The numbers that follow are not calculations or measurements: all are machine-learned estimates of what the specified method would give. Some random noise has been added.

For the Ga-on-Si substitution at the interface of W on Si(111) (remark: an idealized interface), the bulk-to-interface segregation energy at the ML-estimated r2SCAN level of theory is -0.5 eV.
In the ML-estimated r2SCAN description of one Na atom in an interstitial position at the junction of RhSb (relaxed from COD 9009911) and Si(001) (remark: an idealized interface), the best-site segregation energy is -1.6 eV.
[ML-estimated HSE06] The interstitial trapping energy (energy before capture minus energy after, neutral charge states throughout) for the defect in silicon made by adding a single S interstitial to the vacancy-centred Ge4V cluster is 4.5 eV.
Applied to one Na atom in an interstitial position at an interface site in the amorphous Y0.8Al0.2O1.5/Si(001) stack (remark: an idealized interface; a learned potential made the glass), ML-estimated r2SCAN gives the segregation energy per atom (most stable interface position minus a position inside the semiconductor) as about -2.3 eV.
